formula; theory; remark; result
CdS/Zn0.125Mg0.875S0.9375Te0.0625 heterojunction on GaSb(001); ML-HSE06 + spin-orbit coupling; this method failed a lab check; conduction band lineup (Zn0.125Mg0.875S0.9375Te0.0625 measured from CdS) 1.17 eV
InGaAs (In content 62.5%)/In0.3125Al0.25Ga0.4375As heterojunction on In0.75Al0.25As(001); ML-HSE06 + spin-orbit coupling; this method failed a lab check; conduction band lineup (In0.3125Al0.25Ga0.4375As measured from In0.625Ga0.375As) 0.38 eV
InAlSb (In content 6.25%)/AlGaAs (Al content 37.5%) heterojunction on InAs(001); ML-HSE06 + spin-orbit coupling; this method failed a lab check; conduction band lineup (Al0.375Ga0.625As measured from In0.0625Al0.9375Sb) -0.79 eV
GaSb/InAsP (P content 6.25%) heterojunction on GaAs0.5Sb0.5(001); ML-HSE06 + spin-orbit coupling; this method failed a lab check; conduction band lineup (InAs0.9375P0.0625 measured from GaSb) -0.99 eV
Hg0.3125Cd0.25Mg0.4375S/Si0.15625Ge0.71875Sn0.125 heterojunction on GaAs(110); ML-HSE06 + spin-orbit coupling; this method failed a lab check; conduction band lineup (Si0.15625Ge0.71875Sn0.125 measured from Hg0.3125Cd0.25Mg0.4375S) 0.33 eV
GaN/MgSTe (Te content 6.25%) heterojunction on Si0.71875Ge0.28125(001); ML-HSE06 + spin-orbit coupling; this method failed a lab check; conduction band lineup (MgS0.9375Te0.0625 measured from GaN) 0.59 eV
Cd0.6875Mg0.3125S0.75Se0.25/HgMgSe (Hg content 31.25%) heterojunction on GaSb(001); ML-HSE06 + spin-orbit coupling; this method failed a lab check; conduction band lineup (Hg0.3125Mg0.6875Se measured from Cd0.6875Mg0.3125S0.75Se0.25) -0.16 eV
AlGaAs (Al content 81.25%)/In0.4375Al0.0625Ga0.5P heterojunction on In0.5Al0.5As(001); ML-HSE06 + spin-orbit coupling; this method failed a lab check; conduction band lineup (In0.4375Al0.0625Ga0.5P measured from Al0.8125Ga0.1875As) -0.09 eV
GaPSb (Sb content 68.75%)/InAlAs (In content 12.5%) heterojunction on InAs(001); ML-HSE06 + spin-orbit coupling; this method failed a lab check; conduction band lineup (In0.125Al0.875As measured from GaP0.3125Sb0.6875) 0.15 eV
InP/In0.4375Ga0.5625P on In0.125Ga0.875As(001); ML-HSE06 + spin-orbit coupling; this method failed a lab check; conduction band lineup (In0.4375Ga0.5625P measured from InP) 0.32 eV
InAs/Al0.75Ga0.25As0.4375Sb0.5625 heterojunction on AlAs(110); ML-HSE06 + spin-orbit coupling; this method failed a lab check; conduction band lineup (Al0.75Ga0.25As0.4375Sb0.5625 measured from InAs) 0.64 eV
In0.6875Ga0.3125As0.75P0.25/In0.4375Al0.4375Ga0.125As heterojunction on InP(001); ML-HSE06 + spin-orbit coupling; this method failed a lab check; conduction band lineup (In0.4375Al0.4375Ga0.125As measured from In0.6875Ga0.3125As0.75P0.25) 0.43 eV
GaAs0.875Sb0.125/In0.6875Al0.125Ga0.1875P on In0.625Al0.375P(001); ML-HSE06 + spin-orbit coupling; this method failed a lab check; conduction band lineup (In0.6875Al0.125Ga0.1875P measured from GaAs0.875Sb0.125) 0.21 eV
GaAsSb (Sb content 81.25%)/AlAs heterojunction on GaAs(001); ML-HSE06 + spin-orbit coupling; this method failed a lab check; conduction band lineup (AlAs measured from GaAs0.1875Sb0.8125) -0.12 eV
Zn0.375Cd0.375Mg0.25Se/Hg0.125Zn0.875S0.125Se0.875 on InP(110); ML-HSE06 + spin-orbit coupling; this method failed a lab check; conduction band lineup (Hg0.125Zn0.875S0.125Se0.875 measured from Zn0.375Cd0.375Mg0.25Se) -0.24 eV
AlGaAs (Al content 62.5%)/SiGe (Ge content 21.875%) heterojunction on Ge(110); ML-HSE06 + spin-orbit coupling; this method failed a lab check; conduction band lineup (Si0.78125Ge0.21875 measured from Al0.625Ga0.375As) -0.52 eV
InGaSb (In content 18.75%)/MgSeTe (Te content 37.5%) heterojunction on Zn0.125Cd0.875Se(001); ML-HSE06 + spin-orbit coupling; this method failed a lab check; conduction band lineup (MgSe0.625Te0.375 measured from In0.1875Ga0.8125Sb) 0.47 eV
InGaAs (In content 12.5%)/In0.125Al0.6875Ga0.1875As heterojunction on AlAs0.875Sb0.125(001); ML-HSE06 + spin-orbit coupling; this method failed a lab check; conduction band lineup (In0.125Al0.6875Ga0.1875As measured from In0.125Ga0.875As) 0.53 eV
Zn0.6875Cd0.3125Se/In0.125Al0.625Ga0.25As0.5Sb0.5 on InP(001); ML-HSE06 + spin-orbit coupling; this method failed a lab check; conduction band lineup (In0.125Al0.625Ga0.25As0.5Sb0.5 measured from Zn0.6875Cd0.3125Se) 0.74 eV
MgSSe (Se content 6.25%)/InAlAs (In content 75%) heterojunction on InP(001); ML-HSE06 + spin-orbit coupling; this method failed a lab check; conduction band lineup (In0.75Al0.25As measured from MgS0.9375Se0.0625) -0.94 eV
In0.875Ga0.125As0.4375P0.5625/SiGe (Ge content 40.625%) heterojunction on Ge(110); ML-HSE06 + spin-orbit coupling; this method failed a lab check; conduction band lineup (Si0.59375Ge0.40625 measured from In0.875Ga0.125As0.4375P0.5625) 0.08 eV
In0.1875Al0.125Ga0.6875As0.5P0.5/InGaP (In content 68.75%) heterojunction on GaAs(110); ML-HSE06 + spin-orbit coupling; this method failed a lab check; conduction band lineup (In0.6875Ga0.3125P measured from In0.1875Al0.125Ga0.6875As0.5P0.5) -0.17 eV
MgSe/ZnTe heterojunction on GaAs(001); ML-HSE06 + spin-orbit coupling; this method failed a lab check; conduction band lineup (ZnTe measured from MgSe) 0.29 eV
GaAs0.0625Sb0.9375/In0.8125Al0.1875As0.75P0.25 on InP(001); ML-HSE06 + spin-orbit coupling; this method failed a lab check; conduction band lineup (In0.8125Al0.1875As0.75P0.25 measured from GaAs0.0625Sb0.9375) -0.63 eV
In0.625Ga0.375As/Al0.8125Ga0.1875As0.875P0.125 on GaAs(001); ML-HSE06 + spin-orbit coupling; this method failed a lab check; conduction band lineup (Al0.8125Ga0.1875As0.875P0.125 measured from In0.625Ga0.375As) 0.64 eV
AlGaN (Al content 31.25%)/InAlN (In content 12.5%) heterojunction on ZnO(0001); ML-HSE06 + spin-orbit coupling; this method failed a lab check; conduction band lineup (In0.125Al0.875N measured from Al0.3125Ga0.6875N) 0.33 eV
AlAs/AlAsP (P content 25%) heterojunction on AlAs0.3125P0.6875(001); ML-HSE06 + spin-orbit coupling; this method failed a lab check; conduction band lineup (AlAs0.75P0.25 measured from AlAs) -0.04 eV
InAsP (P content 68.75%)/In0.3125Al0.125Ga0.5625Sb heterojunction on InP(001); ML-HSE06 + spin-orbit coupling; this method failed a lab check; conduction band lineup (In0.3125Al0.125Ga0.5625Sb measured from InAs0.3125P0.6875) 0.58 eV
InP/GaAsSb (Sb content 50%) heterojunction on AlAs0.875Sb0.125(001); ML-HSE06 + spin-orbit coupling; this method failed a lab check; conduction band lineup (GaAs0.5Sb0.5 measured from InP) 0.29 eV
In0.6875Ga0.3125As0.625Sb0.375/InAlAs (In content 81.25%) heterojunction on InAs(110); ML-HSE06 + spin-orbit coupling; this method failed a lab check; conduction band lineup (In0.8125Al0.1875As measured from In0.6875Ga0.3125As0.625Sb0.375) -0.05 eV
InGaP (In content 43.75%)/GaAsP (P content 6.25%) heterojunction on GaAs0.875P0.125(001); ML-HSE06 + spin-orbit coupling; this method failed a lab check; conduction band lineup (GaAs0.9375P0.0625 measured from In0.4375Ga0.5625P) -0.16 eV
Sn/In0.25Ga0.75As0.625P0.375 heterojunction on GaAs(110); ML-HSE06 + spin-orbit coupling; this method failed a lab check; conduction band lineup (In0.25Ga0.75As0.625P0.375 measured from Sn) 0.23 eV